Predictions of a model fitted to DFT for known or invented materials (not first-principles results)

We ran ML-r²SCAN on KHf3NpNi2S9 (P21/c) and found that its ε(0) is 18.0. We ran ML-DD-RSH-CAM on a Sb self-interstitial in InSbO4 (indium antimonate) (Cmcm) (remark: further charges may be stable) and found that its transition level ε(0/−) measured from the VBM is 4.65 eV. When the (21-31) surface of Ba8SrSb6 (R-3) is calculated with ML-RPBE, the RPBE adsorption energy of H is 0.18 eV. When a dilute Au solute in Cu (Fm-3m) is calculated with ML-r²SCAN, the solution energy relative to the elemental solute is 0.11 eV. We ran ML-r2SCAN+rVV10 with HSE06 band edges on spinel-structured zinc gallate (001) with a silver(001) overlayer and found that its n-type barrier height is 1.02 eV. We ran ML-r²SCAN on the (0001) surface of YAgSe2 (R3m) and found that its surface energy σ is 0.36 J/m². We ran ML-r2SCAN+rVV10 on trigonal MgAl2C2(0001) with a cubic tantalum nitride (100) overlayer (remark: this method failed a lab check) and found that its work of interfacial separation is 1.75 J/m². When TaCd on amorphous SiO2 is calculated with ML-r²SCAN (remark: a learned potential made the glass), the unrelaxed work of separation is 0.36 J/m². We ran ML-r2SCAN+rVV10 on the (10-1) surface of NaGe2Br5 (C2) and found that its surface energy σ is 0.17 J/m². We ran ML-r2SCAN+rVV10 on C8H9Br3O3 (P63/mmc) and found that its effective mass (holes) is 5.5 m_0. When the junction between Al0.3125Ga0.6875As and aluminum phosphide (substrate: In0.375Al0.625As(001)) is calculated with ML-HSE06 with spin–orbit coupling (remark: this method failed a lab check), the conduction band offset of AlP with respect to Al0.3125Ga0.6875As is -0.34 eV. When a neutral Ca vacancy in Ca3Pb2O7 (Cmc21) (Ca-rich) is calculated with ML-r²SCAN, the formation energy is 9.22 eV. We ran ML-r2SCAN+rVV10 on amorphous Y72Hf16Ta12 oxide (remark: a learned potential made the glass) and found that its elastic modulus is 118 GPa. When C13H9NO5 (P-1) is calculated with ML-HSE06, the estimated band-gap energy is 3.02 eV. When the (110) surface of Fe4Al3Ge (I4/mmm) is calculated with ML-r²SCAN, the surface energy σ is 1.58 J/m². When Y4Ag3In2 (C2/m) is calculated with ML-r²SCAN, the estimated band-gap energy is 0.00 eV. We ran ML-r²SCAN on Rb2Pd(CrO4)2 (P-1) and found that its electron effective mass m* is 6.0 m_0. We ran ML-r2SCAN+rVV10 on PrTeF (P4/nmm) and found that its electron effective mass m* is 0.36 m_0. When GaTi2Nb3O13 (P2/m) is calculated with ML-r²SCAN (remark: without LO-TO splitting), the highest phonon wavenumber at q = 0 (without LO–TO splitting) is 901 cm^-1. We ran ML-r²SCAN on the (103) surface of La2FeAs (P42mc) and found that its surface energy σ is 0.79 J/m². When NbO2Cl (Pnma) is calculated with ML-r2SCAN+rVV10, the effective mass (holes) is 2.93 m_0. We ran ML-HSE06 on Zn on Ga's site in CuMg2GaS4 (I-42m) (remark: further charges may be stable) and found that its transition level ε(0/−) measured from the VBM is 0.50 eV. We ran ML-r2SCAN+rVV10 on Cs2LaInCl6 (P21/c) and found that its electron effective mass m* is 7.7 m_0. When the (104) surface of CaAu4Al3 (P4/mmm) is calculated with ML-r²SCAN, the surface energy σ is 0.89 J/m². When a-Si0.8Mg0.18Y0.02O1.81 is calculated with ML-r²SCAN (remark: a learned potential made the glass), the ΔE_form is -2.92 eV per atom. We ran ML-r²SCAN on the (0001) surface of In9Pd5N10 (R-3) and found that its surface energy σ is 0.84 J/m². When La2Pt4InSn (P-3m1) is calculated with ML-r²SCAN, the modulus of rigidity (G) is 35.3 GPa. When the (101) surface of Mg2Ti3 (C2/m) is calculated with ML-RPBE, the RPBE adsorption energy of H is -0.86 eV. We ran ML-r²SCAN on NbSi3 on amorphous SiO2 (remark: a learned potential made the glass; this method failed a lab check) and found that its WF_eff is 4.31 eV. When aluminum nitride (10-10) with a HfPt3 overlayer is calculated with ML-r2SCAN with HSE06 band edges (remark: this method failed a lab check), the n-type barrier height is 2.96 eV. We ran ML-r²SCAN on Fe9Ag3Sb4As2Se6 (P-1) (remark: without LO-TO splitting) and found that its highest phonon wavenumber at q = 0 (without LO–TO splitting) is 282 cm^-1. We ran ML-HSE06 on Sb2ZnF12 (P-1) and found that its high-frequency dielectric constant is 2.16.